Output of a DFT surrogate for known or invented materials.

[ML-r2SCAN meta-GGA] amorphous Al28.3Zr4.4Ca3.6B3.6O60.2 (remark: a learned potential made the glass): dielectric constant κ (static) = 9.8
[ML-r2SCAN meta-GGA] amorphous Te48Se52 (remark: a learned potential made the glass): dielectric constant κ (static) = 23.7
[ML-r2SCAN meta-GGA] amorphous hafnium-platinum-carbon (55 at.% Hf, 29 at.% Pt and 16 at.% C, density 2.000 g/cm³) (remark: a learned potential made the glass): dielectric constant κ (static) = 17.3
[ML-r2SCAN meta-GGA] amorphous Ti58Ba32Al10 oxide (remark: a learned potential made the glass): dielectric constant κ (static) = 17.4
[ML-r2SCAN meta-GGA] amorphous Zn17.9Hf11.1Si8In2.8O60.2 (remark: a learned potential made the glass): dielectric constant κ (static) = 12.9
[ML-r2SCAN meta-GGA] amorphous Te21.6Ca11Mg6.7O60.8 (remark: a learned potential made the glass): dielectric constant κ (static) = 14.6
[ML-r2SCAN meta-GGA] amorphous Al64La24Ba12 oxynitride with 32% N (remark: a learned potential made the glass): dielectric constant κ (static) = 14.6
[ML-r2SCAN meta-GGA] amorphous Zr30.5Sc3.4O66.1 (remark: a learned potential made the glass): dielectric constant κ (static) = 23.9
[ML-r2SCAN meta-GGA] amorphous Ca22.7B21.8O55.5 (remark: a learned potential made the glass): dielectric constant κ (static) = 9.4
[ML-r2SCAN meta-GGA] amorphous Sc80Ti12Hf8 oxide (remark: a learned potential made the glass): dielectric constant κ (static) = 21.6
[ML-r2SCAN meta-GGA] amorphous lanthanum-germanium-selenium (63 at.% La, 13 at.% Ge and 24 at.% Se) (remark: a learned potential made the glass): dielectric constant κ (static) = 22.5
[ML-r2SCAN meta-GGA] amorphous Al35.9Hf7.4O32.9N23.8 (remark: a learned potential made the glass): dielectric constant κ (static) = 11.6
[ML-r2SCAN meta-GGA] amorphous Si64B24Ca12 oxide (remark: a learned potential made the glass): dielectric constant κ (static) = 4.82
[ML-r2SCAN meta-GGA] amorphous Al36.3Hf4.5O50.9N8.3 (remark: a learned potential made the glass): dielectric constant κ (static) = 10.1
[ML-r2SCAN meta-GGA] amorphous Ta24.93Si3.52Y0.88O70.67 (remark: a learned potential made the glass): dielectric constant κ (static) = 16.1
[ML-r2SCAN meta-GGA] amorphous In82W11Sc7 oxide (remark: a learned potential made the glass): dielectric constant κ (static) = 17.6